Values estimated by a neural network (not first-principles results)

## Ca1 Cs2 O6 Ru1 (space group Fm-3m)
ML-HSE06 results
estimated E_gap: 1.16 eV

## Cu1 O5 Sr2 Tl1 (space group P-6)
ML-HSE06 results
estimated E_gap: 1.86 eV

## MgV4P12O36 (space group P1)
ML-HSE06 results
estimated E_gap: 2.65 eV

## Cd2Mn3ScS8 (space group P4mm)
ML-HSE06 results
estimated E_gap: 0.00 eV

## Gd2PtO4 (space group I4/mmm)
ML-HSE06 results
estimated E_gap: 0.49 eV

## Cd3 Nb2 Ra1 Te9 (space group P-3m1)
ML-DD-RSH-CAM with spin-orbit coupling results
estimated E_gap: 0.32 eV

## K2H4TeO6 (space group C2/c)
ML-HSE06 results
estimated E_gap: 4.91 eV

## Am1 K1 Se2 (space group Cmmm)
ML-HSE06 results
estimated E_gap: 0.65 eV

## CeYCu2O2S2 (space group P1)
ML-HSE06 results
estimated E_gap: 2.34 eV

## Ba3 Eu1 O9 Ta2 (space group P-3m1)
ML-HSE06 results
estimated E_gap: 0.91 eV

## Ag1 Ba3 Bi1 O6 (space group Pccm)
ML-HSE06 results
estimated E_gap: 2.35 eV

## RbLi2InCl6 (space group R-3)
ML-HSE06 results
estimated E_gap: 5.37 eV

## N1 S1 (space group Cmc2_1)
ML-DD-r2SCANH with spin-orbit coupling results
estimated E_gap: 4.20 eV

## Cu1 Ga1 La1 O5 Sr1 (space group Cm)
ML-HSE06 results
estimated E_gap: 2.86 eV

## Ag4Sb3S8 (space group R-3m)
ML-HSE06 results
estimated E_gap: 0.00 eV

## Ag2 K2 Pa1 Se4 (space group C2/m)
ML-HSE06 results
estimated E_gap: 1.93 eV

## Be2Ni3HgTe12O30 (space group P-1)
ML-HSE06 results
estimated E_gap: 3.78 eV

## Ba6Ge3P8O32 (space group P63)
ML-G0W0 with spin-orbit coupling results
estimated E_gap: 7.62 eV

## Ag2 Ca1 Ge1 (space group Pmmn)
ML-HSE06 results
estimated E_gap: 0.00 eV

## CaGa4Sn5Te4Se2 (space group I-42d)
ML-HSE06 results
estimated E_gap: 0.60 eV

## Br7 F56 Ta1 Xe8 (space group I4)
ML-HSE06 results
estimated E_gap: 4.33 eV

## NpThTi (space group P4/nmm)
ML-HSE06 results
estimated E_gap: 0.00 eV

## NaIn4H8C17N7 (space group P1)
ML-HSE06 results
estimated E_gap: 1.70 eV

## Hf2 Te3 (space group P-4m2)
ML-HSE06 results
estimated E_gap: 0.00 eV

## VNi2Pt2 (space group C2/m)
ML-HSE06 results
estimated E_gap: 0.00 eV

## H1 O1 Rb1 (space group Cmc2_1)
ML-HSE06 results
estimated E_gap: 5.33 eV

## Ag2 Cu1 Ge2 P6 Si3 (space group I-42m)
ML-HSE06 results
estimated E_gap: 0.91 eV

## Be2 Ga2 N4 Sr1 (space group Cm)
ML-GW (G0W0 from r2SCAN) results
estimated E_gap: 4.00 eV

## Fr16Tl4SnTe12 (space group I23)
ML-HSE06 results
estimated E_gap: 1.84 eV

## Fr2CdSe2 (space group Ibam)
ML-DD-RSH-CAM with spin-orbit coupling results
estimated E_gap: 3.35 eV

## As4 Bi9 K9 S27 Ti3 (space group R-3m)
ML-HSE06 results
estimated E_gap: 1.80 eV

## Al3 Cu3 Hf1 Pt3 Ti2 (space group C2/m)
ML-HSE06 results
estimated E_gap: 0.00 eV